# Learned estimates of DFT results for known or invented materials (not calculations)

Task: estimate the ML-r²SCAN+rVV10 result for SiAlBScO<sub>x</sub> glass (Si:Al:B:Sc = 51:26:15:8) (remark: a learned potential made the glass).
Answer: Young's modulus 70 GPa

Q: What does ML-r²SCAN with HSE06 band edges give for magnesium on the aluminum site in CuZn<sub>2</sub>AlSe<sub>4</sub> (No. 121) (remark: further charges may be stable)?
A: The transition level above valence band (0/-1) is 0.2 eV.